Approximate values from a learned model (not first-principles results):

ML-r2SCAN gives magnesium dititanate (010) (space group Ccc2) (from the bulk band edges) an ionization potential of 7.55 eV. ML-HSE06 gives RbSmTa4O12 (31-1) (space group C2/c) (from the bulk band edges) (remark: 4f levels left out) an ionization potential of 8.24 eV. ML-r2SCAN gives Zn4Al6O12Se (01-11) (space group P3) (from the bulk band edges) an ionization potential of 7.13 eV. ML-HSE06 gives Ba5H5FeN5O3 (110) (space group P-1) (from the bulk band edges) an ionization potential of 3.19 eV. ML-HSE06 predicts that the (011) surface of La2ScGe9N15 (space group P21) (from the bulk band edges) has an ionization potential of 6.01 eV. ML-r2SCAN gives ordered GeSeS3 (100) (space group P2_1/c) (from the bulk band edges) an ionization potential of 6.00 eV. ML-HSE06 gives ErBi2O4Cl (001) (space group P4/mmm) (from the bulk band edges) (remark: 4f levels left out) an ionization potential of 7.45 eV. ML-r2SCAN+rVV10 predicts that In2Se5 (101) (space group I4/m) (from the bulk band edges) has an ionization potential of 5.93 eV. ML-r2SCAN predicts that SbSc3Te6 (10-1) (space group P2_1/m) (from the bulk band edges) has an ionization potential of 4.99 eV. ML-r2SCAN gives ordered Ge0.875Si0.125O2 (001) (space group Pmmm) (from the bulk band edges) an ionization potential of 8.02 eV. ML-r2SCAN+rVV10 gives the (100) surface of CaS3 (space group Aea2) (from the bulk band edges) an ionization potential of 4.70 eV. ML-r2SCAN gives Os3GaAlGe3 (100) (space group P-4) (from the bulk band edges) an ionization potential of 4.65 eV. ML-HSE06 predicts that Ac2Si3O9 (001) (space group C2/m) (from the bulk band edges) has an ionization potential of 6.96 eV. ML-HSE06 predicts that La3TaO7 (101) (space group Cmcm) (from the bulk band edges) has an ionization potential of 6.72 eV. ML-r2SCAN gives the (10-10) surface plane of Lu2O2(CN2) (space group P-3m1) (from the bulk band edges) an ionization potential of 5.99 eV. ML-r2SCAN+rVV10 predicts that KHoSe2 (10-11) (space group R-3m) (from the bulk band edges) (remark: 4f levels left out) has an ionization potential of 4.60 eV. ML-HSE06 gives Ca2SiO3F2 (011) (space group Pmmm) (from the bulk band edges) an ionization potential of 6.69 eV. ML-HSE06 predicts that La2NBr3 (100) (space group Pbcn) (from the bulk band edges) has an ionization potential of 7.03 eV. ML-r2SCAN+rVV10 gives Rb3LiHf11Te24 (010) (space group Imm2) (from the bulk band edges) an ionization potential of 4.38 eV. ML-r2SCAN+U gives the (010) surface of Nd3CoO6 (space group Cmc21) (from the bulk band edges) (remark: 4f levels left out) an ionization potential of 5.66 eV. ML-HSE06 gives the (101) surface of CaF2 (space group P212121) (from the bulk band edges) an ionization potential of 9.73 eV. ML-HSE06 gives the (010) surface of CeHfO2N (space group Pna21) (from the bulk band edges) an ionization potential of 3.88 eV. ML-r2SCAN predicts that Ra2MgAs2 (010) (space group Ibam) (from the bulk band edges) has an ionization potential of 2.77 eV. ML-HSE06 predicts that the (0001) surface of NdInO3 (space group P63/mmc) (from the bulk band edges) (remark: 4f levels left out) has an ionization potential of 6.80 eV. ML-r2SCAN gives the (001) surface of ZnInGeN3 (space group P21) (from the bulk band edges) an ionization potential of 5.80 eV. ML-HSE06 predicts that Tl2UO2Cl4 (100) (space group C2/m) (from the bulk band edges) has an ionization potential of 7.45 eV. ML-r2SCAN gives the (010) surface of NaVO3 (space group Pbcm) (from the bulk band edges) an ionization potential of 7.55 eV. ML-r2SCAN gives SrFe2O4 (100) (space group I422) (from the bulk band edges) an ionization potential of 5.81 eV. ML-HSE06 predicts that AgFe(SO4)F·2H2O (100) (space group P2_1/m) (from the bulk band edges) has an ionization potential of 6.03 eV. ML-r2SCAN gives the (011) surface plane of BiCuN2(N2) (space group P-1) (from the bulk band edges) an ionization potential of 4.47 eV. ML-r2SCAN+U predicts that TiAsO3 (10-11) (space group R-3) (from the bulk band edges) has an ionization potential of 5.44 eV. ML-r2SCAN predicts that ordered Mg0.5Hg0.5S (112) (space group P-4m2) (from the bulk band edges) has an ionization potential of 6.26 eV.